Estimated by a model fitted to DFT

Compound  Theory  Remark  Work of separation [J/m²]
interface between CuAu (101) and orthorhombic perovskite-type SrSnO3 (001)  ML-predicted r2SCAN+rVV10  this method failed a lab check: a work of adhesion's change between two substrates  1.26
film of ZrCl2 (0001) on PdF4 (110)  ML-predicted r2SCAN+rVV10  -  0.75